{"formula": "BaW2O6", "sg": "Pnma", "xc": "ML-HSE06 hybrid DFT", "estimated electronic band gap [eV]": 0.1}
{"formula": "TcCu/amorphous Al2O3 interface", "xc": "ML-r2SCAN meta-GGA", "remark": "a learned potential made the glass; this method failed a lab check", "eWF [eV]": 4.1}
{"formula": "Sc4InN4", "sg": "I4/m", "xc": "ML-r2SCAN meta-GGA", "ΔHf [eV atom⁻¹]": -1.7}
{"formula": "TaPd2", "sg": "P63/mmc", "case": "(20-21) surface", "xc": "ML-RPBE", "*OH adsorption energy ΔE from RPBE [eV]": -1.3}
{"formula": "dysprosium thallium gallium selenide Dy2TlGaSe6", "sg": "Cmc2_1", "xc": "ML-r2SCAN+rVV10", "ΔHf [eV atom⁻¹]": -1.3}
{"formula": "Mo2Re21N6", "sg": "Fm-3m", "xc": "ML-r2SCAN meta-GGA", "bulk modulus [GPa]": 367}
{"formula": "a-Sn0.87Zn0.08Ga0.05O1.895", "xc": "ML-r2SCAN+rVV10", "remark": "a learned potential made the glass", "energy of formation [eV atom⁻¹]": -1.7}
{"formula": "Bi-II", "case": "Si in dilute solid solution", "xc": "ML-r2SCAN+rVV10", "solution energy E_sol (elemental solute reference) [eV]": 1.1}
{"formula": "CaSrAuIn intermetallic", "sg": "R3m", "xc": "ML-r2SCAN+rVV10", "modulus of elasticity in shear [GPa]": 11}
{"formula": "a-In0.59Sb0.36S0.05", "xc": "ML-r2SCAN+rVV10", "remark": "a learned potential made the glass", "mass density (ρ) [g/cm^3]": 6.4}
{"formula": "Ba2Ca3Ga6Pb2S20", "sg": "P-1", "case": "(101) surface, from the bulk band edges", "xc": "ML-r2SCAN+rVV10", "IP [eV]": 5.4}
{"formula": "IrIn6 intermetallic", "sg": "P4/mmm", "case": "In/Ir site exchange, charge: 0", "xc": "ML-r2SCAN meta-GGA", "site-exchange energy for two neighboring atoms [eV]": 2.1}
{"formula": "(102)-oriented ordered LiCaGa0.5Al0.5As2 surface", "sg": "I-42m", "xc": "ML-r2SCAN meta-GGA", "IP [eV]": 4.1}
{"formula": "ordered Ba0.5Sr0.5TiF6", "sg": "R-3m", "xc": "ML-r2SCAN meta-GGA", "me* [m_0]": 23}
{"formula": "ordered K0.5Na0.5ScCl4", "sg": "C2/m", "xc": "ML-r2SCAN+U+rVV10", "ΔHf [eV atom⁻¹]": -2.3}
{"formula": "cubic Mo3Si(110) deposited on tetragonal Si3Ge(112) [diamond structure (110)]", "xc": "ML-r2SCAN+rVV10", "remark": "this method failed a lab check", "ideal work of separation (W_sep) [J/m2]": 4.3}
{"formula": "alpha-Na2MoO4", "case": "neutral O-site vacancy, O-rich conditions", "xc": "ML-r2SCANh", "formation enthalpy [eV]": 5.3}
{"formula": "Rb2MgSi2S6", "sg": "I4/m", "case": "T/K = 300", "xc": "ML-r2SCAN meta-GGA", "lattice thermal conductivity κl in the absence of isotopic disorder [W/m-K]": 0.9}
{"formula": "titanium tantalum nitride Ti4TaN4", "sg": "I4/m", "case": "Ta/Ti site exchange, charge: 0", "xc": "ML-r2SCAN meta-GGA", "site-exchange energy for two neighboring atoms [eV]": 0.3}
{"formula": "Se9H12Mg2O6", "sg": "I4/mmm", "xc": "ML-r2SCAN+rVV10", "effective mass of a hole (m*h) [m_0]": 2.4}
{"formula": "YZrAl17", "sg": "R3m", "xc": "ML-r2SCAN meta-GGA", "modulus of elasticity in shear [GPa]": 41}
{"formula": "vanadium cobalt nitride V2Co2N3", "sg": "C2/m", "case": "(20-3) slab", "xc": "ML-r2SCAN meta-GGA", "work function φ [eV]": 4.2}
{"formula": "a-Ta0.46Nb0.42Ca0.12O2.32", "xc": "ML-r2SCAN with HSE06's shift", "remark": "a learned potential made the glass; this method failed a lab check", "estimated Tauc-plot optical bandgap [eV]": 4.4}
{"formula": "cubic RbBr(100)/triclinic CaGe2O5(10-1)", "xc": "ML-r2SCAN+rVV10 with HSE06 band edges", "valence band offset of the film with respect to the substrate [eV]": 0.1}